# Neural-network predictions (not first-principles results)

With ML-DFT (r2SCAN), we obtain for La₂CoSi in P2₁/m an average linear thermal expansion coefficient at 300 K of 10.3 10⁻⁶/K.

With ML-r²SCAN, quasi-harmonic to first order, we obtain for MgBe₂N₂ in P3̄m1 an average linear CTE at 300 K (r2SCAN) of 8.4 10⁻⁶/K.

Calculations on HfBe₂Cd₆S₁₀ in P2₁ with ML-r²SCAN+rVV10 yield an average linear thermal expansion coefficient at 300 K of 4.9 10⁻⁶/K.

Calculations on K2HI2O6Cl in Pca21 with ML-r²SCAN, quasi-harmonic to first order yield an average linear CTE at 300 K (r2SCAN) of 27.5 10⁻⁶/K.

With ML-r²SCAN+rVV10, quasi-harmonic to first order, we obtain for Ba₂Li₂HfSb₂S₁₁ in P2₁ an average linear CTE at 300 K (r2SCAN) of 16.9 10⁻⁶/K.

Calculations on HfAgP in P6₃/mmc with ML-r²SCAN, quasi-harmonic to first order yield an average linear CTE at 300 K (r2SCAN) of 13.4 10⁻⁶/K.

Calculations on LaScS3 in Pnma with ML-r²SCAN, quasi-harmonic to first order yield an average linear CTE at 300 K (r2SCAN) of 10.0 10⁻⁶/K.

With ML-r²SCAN, quasi-harmonic to first order, we obtain for CaYBiSe4 in P2/m an average linear CTE at 300 K (r2SCAN) of 12.3 10⁻⁶/K.

With ML-r²SCAN, quasi-harmonic to first order, we obtain for Zn₂Ti₃O₈ in P1̄ an average linear CTE at 300 K (r2SCAN) of 7.2 10⁻⁶/K.

Calculations on ZrNi₃Ge₂ in C2/m with ML-r²SCAN, quasi-harmonic to first order yield an average linear CTE at 300 K (r2SCAN) of 10.4 10⁻⁶/K.

With ML-r²SCAN, quasi-harmonic to first order, we obtain for BaLaGaO₄ in P2₁2₁2₁ an average linear CTE at 300 K (r2SCAN) of 11.0 10⁻⁶/K.

With ML-DFT (r2SCAN), we obtain for hexagonal Pd₂As an average linear thermal expansion coefficient at 300 K of 16.2 10⁻⁶/K.